# Estimates from a network trained on simulations for materials that may not exist (not first-principles results)

When BeAu on top of SiGe (100) is calculated with ML-r2SCAN, the interfacial energy σ is 0.9 J/m^2.
When orthorhombic perovskite CaMnO3 (001) on top of trigonal SiO2 (10-10) is calculated with ML-r2SCAN+rVV10 (remark: this method failed a lab check), the work of interfacial separation is 3.3 J/m^2.
When La0.5Y0.5Al0.5In0.5O3/NaSbO3 on a (001) SrTiO3 substrate is calculated with an ML model of a dielectric-dependent hybrid with spin–orbit coupling (remark: this method failed a lab check), the E_c(NaSbO3) - E_c(La0.5Y0.5Al0.5In0.5O3) is -3.7 eV.
When MgSrS2 (space group P-4m2, no. 115) is calculated with ML-r2SCAN, the bulk elastic modulus is 50 GPa.
When NaTaO3/Sr0.5Ca0.5Sn0.25Ti0.75O3 on a (001) BaSn0.25Ti0.75O3 substrate is calculated with an ML model of a dielectric-dependent hybrid with spin–orbit coupling (remark: this method failed a lab check), the E_v(NaTaO3) - E_v(Sr0.5Ca0.5Sn0.25Ti0.75O3) is -0.1 eV.
When Pb3Ba/a-HfO2 is calculated with ML-r2SCAN (remark: a learned potential made the glass; this method failed a lab check), the eWF is 3.4 eV.
When the (010) surface of InGaSe3 (space group Cc) is calculated with ML-r2SCAN, the surface energy per unit area is 0.4 J/m^2.
We ran ML-r2SCAN+rVV10 on Pa-3 RuTe2(100) on Fm-3m SnTe(100) (remark: this method failed a lab check) and found that its work of interfacial separation is 0.8 J/m^2.
We ran ML-r2SCAN on Ag6Mg12Tb5Ca10Ba3 (space group Cmmm, no. 65) and found that its bulk elastic modulus is 29 GPa.
When LiAsAu3Se3 (space group P-1, no. 2) is calculated with ML-r2SCAN and r2SCAN+rVV10, the low-frequency dielectric constant is 13.
We ran ML-r2SCAN on Sn2Mg16As7P7 (space group Cmcm, no. 63) and found that its lattice contribution to the thermal conductivity at 300 K (directional average, single isotope per element, r2SCAN + BTE) is 1.5 W/(m·K).
We ran ML-r2SCAN with HSE06 band edges on Ir2Si on O-terminated diamond(110) (remark: this method failed a lab check) and found that its electron barrier height is 3.6 eV.
When AgTa0.75Nb0.25O3/YScO3 on a (001) CaSn0.5Ge0.5O3 substrate is calculated with an ML model of a dielectric-dependent hybrid with spin–orbit coupling (remark: this method failed a lab check), the E_c(YScO3) - E_c(AgTa0.75Nb0.25O3) is 3.3 eV.
When Ti3Ni2 (space group C2/m, no. 12) is calculated with ML-r2SCAN, the unscreened plasma frequency is 2.5 eV.
When FeDyGe2 (130) (space group Cmcm, no. 63) is calculated with ML-r2SCAN, the work function φ is 4.1 eV.
We ran ML-r2SCAN on OsVSb4 (space group P2_1, no. 4) and found that its formation energy per atom is -0.1 eV atom⁻¹.